Formula; Method; φBn [eV]
CuAu(101) on MgTiO3(0001) (ilmenite structure); ML-r2SCAN+rVV10 with HSE06 band edges; 2.5
Au(001) on BaWO4(101) (scheelite structure); ML-r2SCAN+rVV10 with HSE06 band edges; 3.6
Cr(110) bonded to SrO(110) (rock salt structure); ML-r2SCAN+rVV10 with HSE06 band edges; 0.9
Cr(110) on CaZrO3(001) (orthorhombic perovskite structure); ML-r2SCAN+rVV10 with HSE06 band edges; 1.0
Cu3Au(111) bonded to ZrO2(001) (tetragonal zirconia structure); ML-r2SCAN+rVV10 with HSE06 band edges; 1.2
CuAu(101) bonded to YTaO4(−111) (M′-fergusonite structure); ML-r2SCAN+rVV10 with HSE06 band edges; 2.0
Rh(111) on Y2SiO5(−111) (X2 oxyorthosilicate structure); ML-r2SCAN+rVV10 with HSE06 band edges; 3.4
Cu3Au(111) bonded to In2O3(0001) (corundum structure); ML-r2SCAN+rVV10 with HSE06 band edges; 0.0